Surrogate-model predictions (not simulated directly)

ML-r2SCAN on a learned potential's paths run on SrPd (Cmcm), strontium diffusion via vacancies, path: the easiest finished: migration barrier = 0.71 eV